non-crystalline As$_{19}$Ga$_{58}$Si$_{23}$ was studied in ML-r2SCAN+D3 (remark: a learned potential made the glass), where its per-atom formation energy equals -0.45 eV atom⁻¹.
the ZnSe/In$_{0.875}$Ga$_{0.125}$P interface, strained to Ge (110) was studied in ML-HSE06 with spin–orbit coupling (remark: this method failed a lab check), where its conduction band offset ΔE$_c$ (positive if lower in ZnSe) equals -0.19 eV.
Within ML-r2SCAN+rVV10, TmMgGa [P$\bar{6}$2m, no. 189] is found to have a formation energy from the elements of -0.58 eV atom⁻¹.
In0.75Ga0.25As/Al0.5Ga0.5As0.125Sb0.875 on In0.7Al0.3As(001) was studied in ML-HSE06 with spin–orbit coupling (remark: this method failed a lab check), where its valence band offset ΔE$_v$ (positive if lower in Al$_{0.5}$Ga$_{0.5}$As$_{0.125}$Sb$_{0.875}$) equals -0.44 eV.
Within ML-HSE, Na$_4$MoO$_2$P$_2$ [P$\bar{1}$, no. 2] is found to have an electronic contribution to the dielectric constant of 4.72.
N$_{O}$ in Ag$_2$MgGeO$_4$ [I$\bar{4}$, no. 82] was studied in ML-DD-RSH-CAM (remark: further charges may be stable), where its (−1/0) level relative to the valence band maximum equals 2.64 eV.
Within ML-r²SCAN, non-crystalline LaO$_x$N$_y$ (N/(N+O) = 0.15) (remark: a learned potential made the glass) is found to have a static dielectric constant ε$_0$ of 27.2.
Sc$_{12}$Tc$_{10}$PdAu [Cc, no. 9] was studied in ML-r²SCAN, where its formation energy from the elements equals -0.35 eV atom⁻¹.
Within ML-r2SCAN+rVV10, Li$_6$Ba$_2$Mg [C2/m, no. 12] is found to have a predicted band gap E$_g$ of 0.00 eV.
non-crystalline Al$_{0.42}$In$_{0.34}$Hf$_{0.24}$O$_{1.62}$ was studied in ML-r2SCAN+rVV10 (remark: a learned potential made the glass), where its energy of formation ΔE$_f$ equals -2.87 eV atom⁻¹.
PtSn$_2$(111)/SnO$_2$(101) was studied in ML-r2SCAN+rVV10 with HSE06 band edges (remark: this method failed a lab check), where its Schottky barrier Φ$_n$ equals -0.06 eV.
Within ML-r²SCAN, the interface between Mo$_3$Si and InAlP$_2$(110) is found to have a specific interfacial energy of 1.42 J m-2.
Within ML-r2SCAN+U, EuY$_2$O$_4$ [Fd$\bar{3}$m, no. 227] is found to have a bulk modulus B$_0$ of 121 GPa.
Ti$_2$MnIn [P4/mmm, no. 123] was studied in ML-r²SCAN, where its shear modulus equals 63 GPa.
Within ML-r2SCAN+rVV10, TmMg(110)/SrAu$_2$O$_4$(110) (remark: this method failed a lab check) is found to have an interfacial work of separation of 6.18 J m-2.
N vacancy in Mg16Mn8PN15 [P-4m2] was studied in ML-r2SCAN with HSE06 band edges (remark: further charges may be stable), where its (0/+1) level relative to the valence band maximum equals 1.28 eV.
Within ML-r2SCAN+rVV10, non-crystalline Ge$_{0.45}$Ti$_{0.34}$Ta$_{0.21}$O$_{2.105}$ (remark: a learned potential made the glass) is found to have an energy of formation ΔE$_f$ of -2.52 eV atom⁻¹.
amorphous HfSiO$_4$ with a Ba$_3$Ca overlayer was studied in ML-r²SCAN (remark: a learned potential made the glass; this method failed a lab check), where its effective metal work function equals 3.62 eV.
Within ML-r2SCAN+rVV10, cubic HfO$_2$(110)/AgAlS$_2$(101) (remark: this method failed a lab check) is found to have an interfacial work of separation of 1.52 J m-2.
Within ML-HSE, N$_{Y}$ in InY$_3$N$_4$ [P3m1, no. 156] (remark: further charges may be stable) is found to have a (0/+1) level relative to the valence band maximum of 0.95 eV.
The (130) surface plane of C$_{12}$H$_{23}$N$_2$P [Cmc2$_1$, no. 36] (from the bulk band edges) was studied in ML-r2SCAN+rVV10, where its ionization potential equals 4.67 eV.
Within ML-r²SCAN, amorphous SiTiYOx (Si:Ti:Y = 86:9:5) (remark: a learned potential made the glass) is found to have a per-atom formation energy of -2.98 eV atom⁻¹.
arsenic in gold at 600 K was studied in ML-r²SCAN, where its free energy of grain boundary segregation equals -0.39 eV.
Within ML-r²SCAN, the (111) surface plane of Ni$_5$Rh$_2$Ir [I4/mmm, no. 139] is found to have a surface energy σ of 2.34 J m-2.